Estimates, from a fitted model

For each compound: ML-estimated hardness [HV]; ML-estimated total thermal conductivity [W/(cm K)]; ML-estimated average atomic volume [Å³]
Pb₂Sn(AsS₃)₂ 88, 0.0064, 24.4
Rh₀.₉₇₈Ru₀.₀₂₆Pt₀.₀₀₆Ni₀.₀₀₆Zr₀.₀₂As₀.₉₈ 757, 0.061, 15.30
In7Sb2H9C2 (Pna21) 252, 0.0296, 18.14
SrYCuS₃ 293, 0.0168, 21.6
Nb₃GaCo₂SiB₂ 1408, 0.103, 12.43
Ca7SnSi0.6N5.4 549, 0.0232, 17.70
Nb₂IrC 971, 0.179, 13.73
Ga₄BAs₃ 594, 0.059, 20.0
Al₄SiO₄ (P6₃mc, #186) 1066, 0.073, 13.80
YHoOF₄ 500, 0.0226, 12.86
Na₁.₉₉Cu₀.₀₁Zn₀.₈₈Fe₀.₁₂SnS₄ 169, 0.0157, 24.2
TiO0.5B0.5 1560, 0.318, 10.41
ErVAl₄ 498, 0.102, 17.31
Pd0.864Ni0.096Pt0.02Bi1.02Tl0.03Se0.94S0.02 (P213) 310, 0.070, 22.2
PrZrTaNbVC₅ 2100, 0.117, 12.45
TiC₀.₁₉N₀.₇₆ 2266, 0.487, 9.76